These calculated values have been blurred a little, so none is exact

## wurtzite ZnO, vacant Zn site
approximate HSE06 results
+1/0 transition level relative to the CBM (downward): 1.94 eV

## diamond cubic Si (space group Fd-3m), In_Si-C_i complex
approximate HSE06 results
transition level for 0/-1 relative to the VBM: 0.66 eV

## InGaZnO4 (space group P2/m), N substituting for O in the first coordination shell of a single F atom replacing O, an ordered alloy
approximate HSE06 results
binding energy (positive if they attract) (F_O(+1) + N_O(0) → F_O–N_O(+1)): 0.36 eV

## bulk 2H-MoS2, 0 state of He on interstitial sites
approximate r2SCAN results
kinetic barrier to long-range diffusion (within the (0 0 1) plane): 1.16 eV

## wurtzite GaN, Ge on Ga's site next to interstitial H
approximate HSE06 results
binding energy (positive if they attract) (between neutral defects): 1.25 eV

## cubic GaAs, Te-on-As substitution adjacent to N at a site normally held by As
approximate HSE06 results
neutral binding energy: 0.45 eV

## 4H-SiC (space group P63mc), vacancy of Si next to interstitial H
approximate HSE06 results
remark: v_Si–H_i(+1) can rearrange into a lower defect; v_Si–H_i can rearrange into a lower defect; at or just beyond a band edge in HSE06
ε(+1/0) referenced to the valence band edge: 0.34 eV

## wurtzite BeO, empty Be lattice site as a nearest neighbour of the Be vacancy
approximate HSE06 results
remark: v_Be–v_Be can rearrange into a lower defect
binding energy of the complex formed via v_Be(-1) + v_Be(-1) → v_Be–v_Be(-2): 0.2 eV

## zinc-blende ZnS, interstitial B in charge state +3
approximate r2SCAN results
migration barrier (in all three dimensions): 0.93 eV

## WSe2 (space group P63/mmc), Ar migration by the interstitial mechanism, bulk 2H, charge 0
approximate r2SCAN results
remark: r2SCAN's barrier changed by -0.32 eV from the smaller supercell to the larger, so it may not be converged in the cell's size
activation energy for migration (within the (0 0 1) plane): 1.46 eV

## Al2O3, substitutional Si on the Al sublattice diffusing with a Al vacancy in the -2 charge state, θ-phase
approximate HSE06 results
migration barrier (along [0 1 0]): 3.34 eV

## monoclinic HfO2, one H atom in an interstitial position and substitutional Al on the Hf site on neighbouring sites
approximate HSE06 results
complex binding energy for total charge +1: 0.59 eV

## YF3 (space group Pnma), interstitial Pd diffusion, orthorhombic, charge +2, unpaired electrons: 2
approximate HSE06 results
remark: If the spin changes on the way, to 0 unpaired electrons, the barrier in HSE06 could be as low as 1.63 eV
rate-limiting migration barrier (along [0 1 0]): 1.06 eV

## zinc-blende InP, substitutional Be on the In site directly beside substitutional Si on the In site
approximate HSE06 results
binding energy with the Fermi level at mid-gap: 0.77 eV

## zinc-blende ZnSe, Ge(i) carrying total charge +2
approximate r2SCAN results
migration barrier (in all three dimensions): 1.12 eV

## monoclinic ZrO2, complex of a vacant O site and an extra H atom between lattice sites at nearest-neighbour separation
approximate HSE06 results
transition level above valence band (-1/-2): 4.47 eV

## alpha-quartz SiO2 (space group P3221), nearest-neighbor pair of N on the O site and a C_Si substitution
approximate HSE06 results
0/-1 level below the conduction band minimum: 3.62 eV

## cubic Y2O3, 1NN complex of the O_i defect with Hf on the Y sublattice
approximate HSE06 results
binding energy for E_F pinned at the conduction band's bottom: 0.18 eV

## β-Ga2O3, germanium atom occupying a gallium site paired with a gallium vacancy
approximate HSE06 results
remark: the host may rearrange around Ge_Ga–v_Ga(+1); v_Ga can rearrange into a lower defect
binding energy for Ge_Ga(+1) + v_Ga(0) → Ge_Ga–v_Ga(+1): 0.19 eV

## zinc-blende BAs, Be_B-V_B pair
approximate HSE06 results
energy of the -2/-3 transition above the valence band top: 1.69 eV

## zinc-blende GaP (space group F-43m), N substituting for P directly beside N at a site normally held by P
approximate HSE06 results
remark: at or just beyond a band edge in HSE06
ε(-1/-2) referenced to the valence band edge: 2.29 eV

## rutile SnO2, single Zn atom replacing Sn directly beside F at a site normally held by O
approximate HSE06 results
+1/0 charge-state transition energy above the VBM: 0.35 eV

## periclase (MgO), F on the O site next to Sc substituting for Mg
approximate HSE06 results
+1/0 thermodynamic level below the CBM: 0.39 eV

## HfZrO4 (space group Pc), Ta migration by the interstitial mechanism, ordered ferroelectric, charge +5
approximate r2SCAN results
remark: The r2SCAN search in the smaller supercell gave a path whose top lies 0.3 eV above this path's highest saddle in that same cell; r2SCAN's barrier changed by -0.65 eV from the smaller supercell to the larger, so it may not be converged in the cell's size
kinetic barrier to long-range diffusion (along [1 0 -1]): 2.18 eV

## h-BN (space group P63/mmc), vacant N site in the first coordination shell of the Si-on-B substitution
approximate HSE06 results
thermodynamic charge transition level (-1/-2) from the valence band: 5.54 eV

## Ta (space group Im-3m), Si migration by the vacancy mechanism, bcc, on Ta's site, paired with a vacancy of Ta
approximate r2SCAN results
migration enthalpy (in all three dimensions): 0.6 eV

## HfSiO4 (space group I41/amd), migration of interstitial N, zircon-type, charge +3
approximate HSE06 results
long-range migration barrier (in all three dimensions): 2.6 eV

## bixbyite In2O3, first-neighbour pair formed by Zn substituting for In and C substituting for O
approximate HSE06 results
remark: C_O–Zn_In(+5) may not be converged; C_O(+6) may not be converged
binding energy (positive if they attract) (C_O(+6) + Zn_In(-1) → C_O–Zn_In(+5)): 3.94 eV

## alpha-quartz GeO2 (space group P3121), F on the O sublattice in the first coordination shell of substitutional N on the O site
approximate HSE06 results
remark: F_O–N_O(+1) has rearranged away from the named sites
binding energy of the pair in charge state +1: 0.72 eV

## zinc-blende SiGe (space group F-43m), P_Si-V_Ge pair, an ordered alloy
approximate HSE06 results
remark: P_Si–v_Ge(+1) can rearrange into a lower defect; P_Si–v_Ge(0) can rearrange into a lower defect; at or just beyond a band edge in HSE06
energy of the +1/0 transition above the valence band top: 0.17 eV

## Y3Al5O12, interstitial Ga atom in charge state +3, garnet
approximate r2SCAN results
kinetic barrier to long-range diffusion (in all three dimensions): 1.23 eV

## anatase TiO2, extra H atom between lattice sites directly beside the H_i defect
approximate HSE06 results
binding energy (attraction positive) for H_i(+1) + H_i(+1) → H_i–H_i(+2): -0.14 eV